Q: What does ML-r2SCAN+rVV10 give for As$_2$BrGe$_{11}$H$_{11}$O$_4$ (P2$_1$, monoclinic)?
A: The effective mass of holes is 1.57 m_0.

Q: What does ML-HSE06 hybrid DFT give for PtTa3Te6 (P63/mcm)?
A: The estimated band gap is 0.00 eV.

Task: estimate the ML-r2SCAN, quasi-harmonic to first order result for B$_2$Fe$_9$Ge$_4$ (I$\bar{4}$2m, tetragonal).
Answer: mean linear thermal expansion coefficient at 300 K from r2SCAN 12.6 ×10⁻⁶ K⁻¹

Q: What does ML-r2SCAN with hybrid band edges give for the Dy$_{0.9}$Si$_{0.1}$O$_{1.55}$/gallium nitride insulator-semiconductor interface (remark: a learned potential made the glass; this method failed a lab check; 4f levels left out)?
A: The electron tunneling barrier is 1.62 eV.

Q: What does ML-DD-r2SCANH with spin-orbit coupling give for Sr7Ca7Mg8Si7P16 (Cc)?
A: The estimated band gap is 1.19 eV.

Q: What does ML-r2SCAN meta-GGA give for an AuAl electrode on zirconia (remark: a learned potential made the glass)?
A: The work of adhesion W$_{ad}$ for rigid separation is 2.06 J m-2.

Q: What does ML-r2SCAN meta-GGA give for Sc6AgGa2 (Immm)?
A: The ω$_p$ is 1.39 eV.

Q: What does ML-r2SCAN+rVV10 give for amorphous Si55Al28P17 oxide (remark: a learned potential made the glass)?
A: The dens. is 2.35 g/cm³.

Q: What does ML-r2SCAN+rVV10 give for As$_3$H$_{26}$C$_{26}$N$_3$O$_8$ (P3, trigonal)?
A: The electron effective mass is 8.2 m_0.

Q: What does ML-r2SCAN with HSE06 band edges give for a hydrogen interstitial defect in dialuminium titanium pentaoxide (Cmcm, orthorhombic) (remark: further charges may be stable)?
A: The trap level E$_t$ − E$_v$ (+1/0) is 3.73 eV.

Task: estimate the ML-HSE06 + spin-orbit coupling result for GaAs/AlAs0.5625P0.4375 on AlP(001) (remark: this method failed a lab check).
Answer: valence band offset E$_v$(first layer) − E$_v$(second layer) 0.89 eV

Task: estimate the ML-r2SCAN meta-GGA result for Hf$_7$O$_{15}$Pb (P2$_1$, monoclinic).
Answer: heat of formation -3.56 eV/atom

Q: What does ML-r2SCAN with HSE06 band edges give for hafnium digermanide on top of gallium nitride (10$\bar{1}$0) (remark: this method failed a lab check)?
A: The electron injection barrier is 0.59 eV.

Task: estimate the ML-r2SCAN meta-GGA result for BiC$_2$O$_6$Tl (P2$_1$, monoclinic) (temperature: 300).
Answer: lattice contribution to the thermal conductivity at 300 K (directional average, single isotope per element, r2SCAN + BTE) 0.68 W/m·K

Task: estimate the ML-r2SCAN meta-GGA result for largely disordered Hf3Ni on amorphous HfSiO4 (remark: a learned potential made the glass).
Answer: work of adhesion W$_{ad}$ for rigid separation 3.36 J m-2

Q: What does ML-r2SCAN meta-GGA give for OSi$_7$Ti$_4$ (P31m, trigonal)?
A: The average linear thermal expansion coefficient at 300 K is 9.1 ×10⁻⁶ K⁻¹.